Estimates for ideal, clean interfaces

Formula; Method; Work of separation (WoS) [J/m2]
body-centered cubic W(110)/WP₂(010) stack; ML-r²SCAN+rVV10; 3.3
rhombohedral LaAlO₃(101̄4)/cubic CdSe(110) stack; ML-r²SCAN+rVV10; 0.84